Estimates, from a fitted model

Columns: ML-estimated work function [electronvolts]; ML-estimated T_m [kelvin]; ML-estimated thermal conductivity [W/(m K)]
Bi1.83Sb0.17Te1.85S1.15: 5.14 909 0.71
VAu8: 5.00 1161 26.8
La0.88Sr0.12MnO3: 4.40 1998 6.3
KB4.2525Te1.4175: 3.89 1577 8.8
Mg3Ni: 3.59 1017 62
Bi1.79Sb0.21Se3: 5.33 985 0.66
AlGeTe: 4.88 1163 10.4
HfPt2: 4.78 2415 16.0